According to ML-HSE, tetragonal Ca2H2Se (space group No. 139) has an estimated VBM–CBM gap of 2.7 eV.